Machine-learning estimates, not calculations

With ML-predicted r2SCAN+rVV10, we obtain for Imma BaAg2(011) on Fd-3m LaMg2(100) a work of separation of 1.23 J/m².
With ML-predicted r2SCAN+rVV10, we obtain for rhombohedral SrCN<sub>2</sub>(01-12) on a tetragonal BaHfN<sub>2</sub>(001) substrate a work of separation of 0.81 J/m².
Calculations on cubic MgRh<sub>2</sub>O<sub>4</sub>(100) on a cubic BaZrO<sub>3</sub>(100) substrate with ML-predicted r2SCAN+rVV10 yield a work of separation of 2.17 J/m².
Calculations on Ni(001) on OsB2(110) (ruthenium diboride structure) with ML-predicted r2SCAN+rVV10 (remark: this method has passed no lab check, and failed one on pairs that react) yield a work of separation of 4.26 J/m².
With ML-predicted r2SCAN+rVV10, we obtain for R-3m Bi(0001) on Pnma ThSe2(001) (remark: this method failed a lab check: work of separation) a work of separation of 0.63 J/m².
Calculations on monoclinic Co<sub>2</sub>Al<sub>9</sub>(001) on a tetragonal KGa<sub>3</sub>(112) substrate with ML-predicted r2SCAN+rVV10 (remark: this method failed a lab check: work of separation) yield a work of separation of 1.81 J/m².
Calculations on Ag(001) bonded to Sb<sub>2</sub>O<sub>3</sub>(100) with ML-predicted r2SCAN+rVV10 (remark: this method failed a lab check: a work of adhesion's change between two substrates) yield a work of separation of 0.45 J/m².
Calculations on monoclinic Pt<sub>3</sub>Si(11-1) on a hexagonal LiPd(10-11) substrate with ML-predicted r2SCAN+rVV10 yield a work of separation of 3.03 J/m².
With ML-predicted r2SCAN+rVV10, we obtain for Pm-3m TaIr3(111) on Pm-3m YbIn(110) a work of separation of 3.28 J/m².
With ML-predicted r2SCAN+rVV10, we obtain for P63/mmc InGaO3(0001) on Fm-3m PbS(110) a work of separation of 0.62 J/m².
Calculations on cubic TiC(100) on a tetragonal FePt(001) substrate with ML-predicted r2SCAN+rVV10 yield a work of separation of 3.66 J/m².
Calculations on Pd(001) bonded to LaOCl(001) with ML-predicted r2SCAN+rVV10 (remark: this method failed a lab check: a work of adhesion's change between two substrates) yield a work of separation of 0.74 J/m².